Properties predicted by machine learning for known or invented materials.

compound  symmetry  case  method  remark  result
amorphous Ge9Sb29Se42Te20  -  -  ML-HSE06  a learned potential made the glass  predicted E_g excluding tail states 1.70 eV
zinc(II) oxide (ZnO)  P6_3mc  substitutional cobalt impurity at the zinc site, growth conditions most conducive to defect formation  ML-r²SCAN with HSE06 band edges  further charges may be stable  defect formation energy at mid-gap 0.02 eV
Ca3Fe4P4  I-43m  neutral calcium monovacancy, under calcium-rich conditions  ML-r2SCAN  -  energy of formation 2.06 eV
Pt3Mg on amorphous HfSiO4  -  -  ML-r2SCAN  a learned potential made the glass  work per unit area to separate the interface without relaxation 1.45 J m⁻²
BaTeF  Cmce  (311) surface  ML-r²SCAN+rVV10  -  ionization potential 3.75 eV
Sr2Ca2Ni3C5  C2/m  -  ML-r2SCAN  -  ħω_p 1.38 eV
amorphous La0.45Ti0.32Te0.23O1.775  -  -  ML-r²SCAN+rVV10  a learned potential made the glass  elastic modulus 72 GPa
Ce3CuSnS7  P63  Cu migration by the vacancy mechanism, charge: 1, path: the easiest  ML-HSE06 on a learned potential's paths  -  diffusion barrier 0.65 eV
Mg8Al2Zn7NiPt7  Pnma  -  ML-r2SCAN  -  ħω_p 4.79 eV
Rb2SiSe2Ca  Cmc2_1  -  ML-r²SCAN, without spin-orbit coupling, over all directions  -  electron band mass 0.71 m_e
InGaAs (In content 56.25%)–In0.75Al0.25As0.5625Sb0.4375 heterointerface, strained to InAs (001)  -  -  ML-HSE06 + SOC  this method failed a lab check  electron barrier from In0.5625Ga0.4375As into In0.75Al0.25As0.5625Sb0.4375 0.48 eV
C24H28LiN8CeS4  I-4  -  ML-r²SCAN+rVV10  -  electron band mass 15.4 m_e